Y6TaCoPd8Au4 in Cmmm was studied in ML-r²SCAN, where its atomic volume equals 19.1 Å3/atom.
Zn3As2S6 in Pbam was studied in ML-r²SCAN, where its atomic volume equals 23.0 Å3/atom.
Within ML-r²SCAN, Co₆AlZr₁₀ in I4̄3m, No. 217 is found to have an atomic volume of 17.9 Å3/atom.
Mo₂HoKO₈ in Pbcn, No. 60 was studied in ML-r2SCAN+D4, where its atomic volume equals 15.1 Å3/atom.
Within ML-r²SCAN, Lu2Ti2O5S2 in Pmm2 is found to have an atomic volume of 14.6 Å3/atom.
Cu2FeTe2Se in Cmc21 was studied in ML-HSE06+D3, where its atomic volume equals 22.8 Å3/atom.
Within ML-r²SCAN, W₂CsRbO₆ in Fm3̄m, No. 225 is found to have an atomic volume of 13.8 Å3/atom.
SeOF₂ in Pmn2₁, No. 31 was studied in ML-HSE06+D3, where its atomic volume equals 15.4 Å3/atom.